Machine-learning estimates, not calculations

A K-on-Ga substitution paired with a B-on-Ga substitution in gallium nitride (GaN) was studied in ML-estimated HSE06 (remark: shallow levels aren't counted), where its ε(+/0) − Ev equals 0.48 eV. Within surrogate HSE06, a Sn-on-Y substitution paired with a N-on-O substitution in C-type yttrium oxide (remark: shallow levels aren't counted) is found to have an ε(0/2−) − Ev of 4.43 eV. Interstitial Ni paired with S on a lattice site in silicon (Si) was studied in ML-predicted HSE06 (remark: shallow levels aren't counted), where its ε(+/0) − Ev equals 0.68 eV. A Ta-on-Hf substitution paired with a Ni-on-Hf substitution in polar orthorhombic hafnium oxide in Pca2_1, orthorhombic was studied in ML-HSE06 (remark: shallow levels aren't counted), where its ε(2+/+) − Ev equals 0.57 eV. Within ML-predicted HSE06, a Zr-on-Ge substitution paired with a Lu-on-Ge substitution in quartz-type germanium dioxide (remark: shallow levels aren't counted) is found to have an ε(0/−) − Ev of 2.08 eV. Interstitial Li paired with interstitial Cu in alpha-quartz silica in P3_221, trigonal was studied in surrogate HSE06 (remark: shallow levels aren't counted), where its ε(2+/0) − Ev equals 4.38 eV. A Si vacancy paired with a Lu-on-Si substitution in beta-silicon nitride was studied in ML-estimated HSE06 (remark: shallow levels aren't counted), where its ε(4−/5−) − Ev equals 3.92 eV. Interstitial K paired with an As-on-O substitution in zinc oxide (ZnO) was studied in ML-HSE06 (remark: shallow levels aren't counted), where its ε(2+/+) − Ev equals 0.54 eV. Within ML-predicted HSE06, a Cd-on-Si substitution paired with an As-on-Si substitution in sinoite (disilicon dinitride oxide) (remark: shallow levels aren't counted) is found to have an ε(−/3−) − Ev of 5.15 eV. Within estimated HSE06, Se on O's site next to Zn on Si's site in HfSiO4 in I41/amd (remark: shallow levels aren't counted) is found to have an ε(−/2−) − Ev of 3.07 eV. Interstitial Cl next to interstitial Li in beta-Ga2O3 in C2/m was studied in surrogate HSE06 (remark: shallow levels aren't counted), where its ε(2+/+) − Ev equals 2.4 eV. Within ML-HSE06, Ge on B's site next to a vacancy of B in BN in F-43m (remark: shallow levels aren't counted) is found to have an ε(0/−) − Ev of 2.3 eV. A Si-on-Zr substitution paired with a B-on-Zr substitution in monoclinic zirconia in P2_1/c, monoclinic was studied in estimated HSE06 (remark: shallow levels aren't counted), where its ε(+/0) − Ev equals 0.91 eV. Interstitial K paired with a Ge vacancy in germanium (Ge) was studied in ML-estimated HSE06 (remark: shallow levels aren't counted), where its ε(0/−) − Ev equals 0.09 eV. Within ML-predicted HSE06, interstitial N paired with a Na-on-Al substitution in theta-alumina (remark: shallow levels aren't counted) is found to have an ε(+/0) − Ev of 0.7 eV. Interstitial C paired with a Cu-on-Ca substitution in α-calcium fluoride was studied in estimated HSE06 (remark: shallow levels aren't counted), where its ε(0/−) − Ev equals 5.38 eV. A Sr-on-Al substitution paired with a C-on-Al substitution in aluminum arsenide (AlAs) was studied in ML-HSE06 (remark: shallow levels aren't counted), where its ε(2+/+) − Ev equals 0.06 eV. A F-on-Te substitution paired with a B-on-Cd substitution in cadmium telluride (CdTe) was studied in estimated HSE06 (remark: shallow levels aren't counted), where its ε(0/2−) − Ev equals 1.5 eV. An O interstitial paired with a Mg-on-Hf substitution in ordered Hf0.5Zr0.5O2 in Pc, monoclinic (ordered alloy) was studied in ML-HSE06 (remark: shallow levels aren't counted), where its ε(+/0) − Ev equals 0.84 eV. A Cu-on-Mo substitution paired with a B-on-Mo substitution in 2H-molybdenum disulfide was studied in ML-HSE06 (remark: shallow levels aren't counted), where its ε(0/−) − Ev equals 0.32 eV. Interstitial Fe paired with a Mo-on-Al substitution in aluminum nitride (AlN) was studied in ML-predicted HSE06 (remark: shallow levels aren't counted), where its ε(+/0) − Ev equals 3.43 eV. A F-on-O substitution paired with an As-on-O substitution in wurtzite beryllium oxide in P6_3mc, hexagonal was studied in ML-predicted HSE06 (remark: shallow levels aren't counted), where its ε(3+/2+) − Ev equals 0.82 eV. Within estimated HSE06, interstitial Mn paired with interstitial H in bixbyite indium oxide (remark: shallow levels aren't counted) is found to have an ε(2+/+) − Ev of 2.18 eV. Pd on Si's site next to Sb on C's site in 4H-SiC in P63mc was studied in surrogate HSE06 (remark: shallow levels aren't counted), where its ε(0/−) − Ev equals 1.96 eV.